Formula; Space group; Method; Remark; Result
W (110) (Im-3m) on YNi2 (110) (Fd-3m), fit 4; -; ML-r2SCAN+rVV10; this method failed a lab check; W_sep 4.35 J m-2
AgBiRuO4; P-1; ML-r2SCAN+rVV10; without LO-TO splitting; highest Γ-point phonon frequency 667 cm^-1